Compound; Symmetry; Theory; Remark; Result
orthorhombic BaAu₃Bi; Ccce, no. 68; ML-r2SCAN+rVV10; -; ΔE_f -0.51 eV/atom
stack of two TaBr monolayers; -; ML-r2SCAN+rVV10; this method failed a lab check; W_sep 0.308 J/m²
Al(111) on matlockite-type BiOCl(001); -; ML-r2SCAN+rVV10; this method failed a lab check; ideal work of separation 0.30 J/m²
monoclinic GdV₃O₉; C2/c, no. 15; ML-HSE06; -; predicted band-gap energy 4.24 eV
Ba3Y3ScPd4; C2/c; ML-r²SCAN; -; bulk elastic modulus 31.7 GPa
P21/m In6S7(001) on P4mm BaTiO3(100); -; ML-r2SCAN+rVV10 with HSE06 band edges; -; valence band offset (In₆S₇ relative to BaTiO₃) 2.50 eV
GaRh on amorphous SiO2; -; ML-r²SCAN; "a learned potential made the glass; this method failed a lab check"; effective work function (EWF) 4.34 eV
P-3m1 Ge2Sb2Te5(0001) on R-3m SrCN2(01-12); -; ML-r2SCAN+rVV10 with HSE06 band edges; -; valence band offset (Ge₂Sb₂Te₅ relative to SrCN₂) 0.72 eV
amorphous As23Ga12S53Se12; -; an ML model of a learned potential; -; mass per unit volume 3.26 g/cm³
monoclinic LaC₄(101) slab; C2/m, no. 12; ML-r²SCAN; -; surface energy per unit area 0.71 J/m²
orthorhombic KLuCoO₃; Cmcm, no. 63; ML-r2SCAN+U; -; CBM effective mass 2.8 m_e
a-Al₂O₃ with a crystalline Ti₃TaN₄ metal gate, with 7 interfacial O atoms per nm²; -; ML-r²SCAN; a learned potential made the glass; rigid work of separation 4.07 J/m²